Estimated by a model fitted to DFT

ML-estimated HSE06 gives B on the Hf sublattice in the first coordination shell of O at a site normally held by Hf in polar orthorhombic HfO2 a fixed-charge binding energy for B_Hf(-1) + O_Hf(-4) → B_Hf–O_Hf(-5) of 0.53 eV.
ML-predicted HSE06 predicts that one In atom in place of a host Ga atom and a single Ni interstitial on neighbouring sites in zinc-blende GaSb (space group F-43m) has a complex binding energy for total charge 0 of 0.03 eV.
ML-estimated HSE06 gives boron on the aluminum site paired with a N_i interstitial in zinc-blende AlAs a pair binding energy at total charge +1 of 0.59 eV.
surrogate HSE06 predicts that the Pd_Si substitutional defect as a nearest neighbour of Ga substituting for Si in diamond cubic Si (space group Fd-3m) has a binding energy of the +1 complex of 1.2 eV.